Surrogate-model predictions for real and hypothetical materials.

crystal, symmetry, method, remark, result
"orthorhombic Cr3C2(001) on a tetragonal BaMoO4(112) substrate, fit 2", -, ML-r²SCAN+rVV10 with HSE06 band edges, this method failed a lab check, electron barrier 0.8 eV
CoTiO3, R32, ML-DFT (r2SCAN), without LO-TO splitting, highest zone-center phonon 691 cm⁻¹